monolayer ZrS3/Hf (0001) interface | ML-r²SCAN+rVV10 with HSE06 band edges (remark: this method failed a lab check) | electron Schottky barrier: -0.02 eV